Estimates, from a fitted model

compound | ML-estimated bulk modulus [GPa]
Al23Cr23Pt54 is 211
Li$_2$IrC$_8$Os$_2$O$_{11}$ is 37.2
Ba$_2$C$_3$ is 36.2
K$_3$FeF$_6$ is 38.4
LiAlAsO5 is 91
BaCu(CO$_3$)$_2$ is 49.7
RuN$_2$ is 339
Mg$_{0.04}$Ba$_{0.96}$S is 47.6
TiNi$_2$ is 184
AlS is 31.9
Bi$_2$As$_4$O$_{13}$ is 97
HfLa$_2$O$_5$ is 131
Er2Si4N5.16As0.84C is 144
GeWO4 (P213) is 44.2
Mn$_2$PCo$_3$As$_9$ is 124
TiBr is 34.3
Dy$_5$Bi$_3$ is 62
CuCo$_2$Ge$_2$ is 159
L12 CuPd$_3$ is 177
EuRu$_2$ is 134
TbCr$_2$SiC is 140
Na2OsO3 is 89
LaGd$_6$Nb$_3$O$_{18}$ is 138
Pd$_{0.4}$Pt$_{0.6}$ is 252
CaCu$_3$Ti$_{3.92}$Si$_{0.08}$O$_{12}$ is 213
KAs$_6$ is 18.1
GdP$_{12}$ is 41.1
KPr$_{0.7}$Sm$_{0.3}$Se$_2$ is 36.1
Mg$_{0.4}$Fe$_{0.6}$Te$_{1.77}$ is 45.3
Pr$_3$Fe$_2$C$_6$ is 135
Fe$_2$Co$_3$CuSe$_6$ is 60
Ir$_{0.28}$Rh$_{0.72}$ is 292